Machine-learning estimates, not calculations

compound, method, remark, result
ZrRu(110) deposited on CuAu(101), ML-estimated r²SCAN+rVV10, -, separation work 3.38 J m-2
LuPd(100) deposited on hafnium disulfide (0001), ML-estimated r²SCAN+rVV10, this method failed a lab check: work of separation, separation work 2.11 J m-2
V₃Sn(110) deposited on trigonal germanium dioxide (101̄1), ML-estimated r²SCAN+rVV10, this method failed a lab check: work of separation, separation work 3.75 J m-2
Ti₂AlC(0001) deposited on PtSn(101̄0), ML-estimated r²SCAN+rVV10, -, separation work 3.31 J m-2
I4/mcm Mo2B(101) on Pnma NiGe(001), ML-estimated r²SCAN+rVV10, -, separation work 3.78 J m-2
LaRh(010) deposited on sodium selenide (110), ML-estimated r²SCAN+rVV10, this method failed a lab check: work of separation, separation work 0.59 J m-2
Ir₃Si₄(100) deposited on cesium chloride (100), ML-estimated r²SCAN+rVV10, this method failed a lab check: work of separation, separation work 0.57 J m-2
TbHg(100) deposited on Cu₃VS₄(100), ML-estimated r²SCAN+rVV10, this method failed a lab check: work of separation, separation work 2.54 J m-2
zirconium nitride (100) deposited on Nb₃Al₂C(100), ML-estimated r²SCAN+rVV10, -, separation work 3.22 J m-2
rubidium fluoride (100) deposited on SrZn₂P₂(101̄1), ML-estimated r²SCAN+rVV10, -, separation work 0.55 J m-2
Fm-3m TaN(100) on Fm-3m RbBr(100), ML-estimated r²SCAN+rVV10, this method failed a lab check: work of separation, separation work 0.36 J m-2
R-3c InBO3(10-11) on I-42d CuBS2(101), ML-estimated r²SCAN+rVV10, -, separation work 1.24 J m-2
Pd₄Se(001) deposited on yttrium dodecaboride (100), ML-estimated r²SCAN+rVV10, -, separation work 3.7 J m-2
titanium(III) oxide (112̄0) deposited on Ba₃W₂O₉(112̄0), ML-estimated r²SCAN+rVV10, this method failed a lab check: work of separation, separation work 1.03 J m-2
strontium nitride bromide (0001) deposited on hexagonal zinc sulfide (0001)B, ML-estimated r²SCAN+rVV10, -, separation work 0.25 J m-2
hexagonal niobium nitride (101̄0) deposited on hafnium(101̄1), ML-estimated r²SCAN+rVV10, -, separation work 4.12 J m-2
Fm-3m Co(110) on P63/mmc Lu(10-11), ML-estimated r²SCAN+rVV10, -, separation work 4 J m-2
calcium(001) coating on V-ended vanadium aluminum carbide (0001), ML-estimated r²SCAN+rVV10, "this method has passed no lab check, and failed one on pairs that react", ideal work of separation (W_sep) 2.11 J m-2
ZrPtGe(100) deposited on PtIn₂(111), ML-estimated r²SCAN+rVV10, -, separation work 2.56 J m-2
P4132 Nb3Al2C(100) on Cmmm Nb5B6(010), ML-estimated r²SCAN+rVV10, -, separation work 5.17 J m-2
Ti₈C₅(011̄2) deposited on silicon(100), ML-estimated r²SCAN+rVV10, this method failed a lab check: work of separation, separation work 2.58 J m-2
triiron silicide (110) deposited on titanium trialuminide (001), ML-estimated r²SCAN+rVV10, -, separation work 3.69 J m-2
titanium monoboride (001) deposited on Ba₂ZnN₂(101), ML-estimated r²SCAN+rVV10, this method failed a lab check: work of separation, separation work 2.21 J m-2
AuSn(0001) deposited on TbMg(100), ML-estimated r²SCAN+rVV10, -, separation work 3.3 J m-2